Estimates for ideal, clean interfaces

- yttrium orthovanadate (110) grown on zinc oxide (10-10): ML-r2SCAN+rVV10 work of separation 0.9 J/m²